Surrogate-model predictions

ZrTe (10$\bar{1}$1) [P$\bar{6}$m2]/SmRh (110) [Pm$\bar{3}$m] by surrogate r2SCAN+rVV10 -> separation work 2.45 J/m²
ErSb (100) [Fm$\bar{3}$m]/NiMnSb (110) [F$\bar{4}$3m] by surrogate r2SCAN+rVV10 -> separation work 1.51 J/m²
TiSi$_2$ (010) [Fddd]/FePt (100) [P4/mmm] by surrogate r2SCAN+rVV10 -> separation work 4 J/m²
ThSe (100) [Fm$\bar{3}$m]/ZnTe (110) [F$\bar{4}$3m] by surrogate r2SCAN+rVV10 (remark: this method failed a lab check: work of separation) -> separation work 0.73 J/m²
HfO$_2$ (100) [P4$_2$/nmc]/ZnSiN$_2$ (010) [Pna2$_1$] by surrogate r2SCAN+rVV10 -> separation work 1.81 J/m²
film of Ag (001) on aluminium diboride-type ScB$_2$ (10$\bar{1}$1) by surrogate r2SCAN+rVV10 (remark: this method has passed no lab check, and failed one on pairs that react) -> ideal work of separation (W$_{sep}$) 2.18 J/m²
Fm-3m CoSi2(110) on Pm-3m PrMg(100) by surrogate r2SCAN+rVV10 -> separation work 3.11 J/m²
I4/mmm Pr2O2Te(103) on Pnma BiCuS2(001) by surrogate r2SCAN+rVV10 -> separation work 0.79 J/m²